ML estimates (not calculations).

ML-r2SCAN meta-GGA run on Hf₂TiC₃ (Immm) finished: bulk modulus = 251 GPa
ML-r2SCAN meta-GGA run on CuHfSi3As3 (R3m) finished: bulk modulus = 90 GPa